crystal & symmetry & method & C_abs/V of a small sphere in water (700–1350 nm) [μm²/μm³] \\
\hline
CaGaZnAl₂ & #44 & ML-r²SCAN & 5.2 \\
Fe₅Zn₂NiB₂ & #127 & ML-r²SCAN & 4.8 \\
Sc₅In₂P₂ & #64 & ML-r²SCAN & 6.6 \\
Pt₃Zn₂Sn & #164 & ML-r²SCAN & 4.0 \\